Calculated results with some random noise added

## m-HfO2, first-neighbour pair formed by one Sc atom in place of a host Hf atom and Sc substituting for Hf
approximate HSE06 results
remark: the host may rearrange around Sc_Hf–Sc_Hf(+2); the host may rearrange around Sc_Hf–Sc_Hf(+1)
+2/+1 thermodynamic level (from VBM): 0.19 eV

## wurtzite AlN, 1NN complex of S at a site normally held by N with Si substituting for Al
approximate HSE06 results
remark: at or just beyond a band edge in HSE06
0/-2 level, VBM-referenced: 5.94 eV